These calculated values have been blurred a little, so none is exact.

With the approximate DFT (r2SCAN) functional, the energy required to form a vacancy for the Ni–vacancy pair moving on the Au sublattice in Au (remark: 2 of the search's elastic bands or relaxations gave no result, which could hide a lower path) works out to 0.43 eV.
Going by approximate DFT (r2SCAN), the energy required to form a vacancy for the Si–vacancy pair moving on the Au sublattice in Au should be 0.4 eV.
Checked the approximate DFT (r2SCAN) energy required to form a vacancy for the Re–vacancy pair moving on the Ni sublattice in Ni and got 1.9 eV.
The approximate DFT (r2SCAN) data give the energy required to form a vacancy for the Sn–vacancy pair moving on the Ru sublattice in Ru as about 3.3 eV.
For the energy required to form a vacancy for the Cr–vacancy pair moving on the Rh sublattice in Rh, the approximate DFT (r2SCAN) value is 1.7 eV.
For a system consisting of the Ta–vacancy pair moving on the Ag sublattice in Ag (remark: The lowest form has the vacancy as far from the guest as the definition allows, so they may repel, and be kept together only by the definition), the approximate DFT (r2SCAN) energy required to form a vacancy is about 1.29 eV.
Method: approximate DFT (r2SCAN); property: energy required to form a vacancy; structure: the Mo–vacancy pair moving on the Au sublattice in Au; value: about 0.3 eV.
Within approximate DFT (r2SCAN), the energy required to form a vacancy for Si migration by the vacancy mechanism in Mo (Im-3m, bcc, on Mo's site, paired with a vacancy of Mo) comes to about 3.29 eV.
As for Ni migration by the vacancy mechanism in Mo (Im-3m, bcc, on Mo's site, paired with a vacancy of Mo), the energy required to form a vacancy with approximate DFT (r2SCAN) comes out at about 3.08 eV.
Method: approximate DFT (r2SCAN); property: energy required to form a vacancy; structure: the Au–vacancy pair moving on the Rh sublattice in Rh; value: about 1.65 eV.
The approximate DFT (r2SCAN) value of the energy required to form a vacancy for Cu migration by the vacancy mechanism in Ir (Fm-3m, fcc, on Ir's site, paired with a vacancy of Ir) is 1.4 eV.
If you need the energy required to form a vacancy for the vanadium–vacancy pair moving on the W sublattice in W, approximate DFT (r2SCAN) gives about 3.77 eV.
System: Co migration by the vacancy mechanism in W (Im-3m, bcc, on W's site, paired with a vacancy of W); functional: approximate DFT (r2SCAN); energy required to form a vacancy: about 3.39 eV.
The energy required to form a vacancy for the Ru–vacancy pair moving on the Ni sublattice in Ni, according to approximate DFT (r2SCAN), is about 2.37 eV.
The approximate DFT (r2SCAN) energy required to form a vacancy for Pd migration by the vacancy mechanism in Cu (Fm-3m, fcc, on Cu's site, paired with a vacancy of Cu) is about 1.45 eV.
The approximate DFT (r2SCAN) data give the energy required to form a vacancy for the Co–vacancy pair moving on the Ni sublattice in Ni as about 1.25 eV.
